Compound & Space group & Functional & G [GPa] \\
\hline
Eu$_3$Mn$_3$NiPd$_9$ & Pnma & ML-r2SCAN & 39.6 \\
NaCu$_4$Mg$_9$BeAl$_5$Te$_{20}$ & I-4 & ML-r2SCAN+rVV10 & 16.6 \\
BiMgO2F & Cm & ML-r2SCAN+rVV10 & 35.0 \\
LuSi7N8 & Fm-3m & ML-r2SCAN & 135 \\